Machine-learning estimates (not simulated directly)

Be1 N1 Zr6 (P1̄, No. 2) by ML-r2SCAN -> plasma frequency 2.37 eV
La3 Pd3 Si2 Zr4 (Amm2, No. 38) by ML-r2SCAN -> plasma frequency 2.30 eV
Ca3 Mg1 S8 Y3 (R3̄m, No. 166) by ML-r2SCAN -> plasma frequency 2.69 eV
SrNi12Ga3 (P4/mmm) by ML-r2SCAN -> plasma frequency 3.01 eV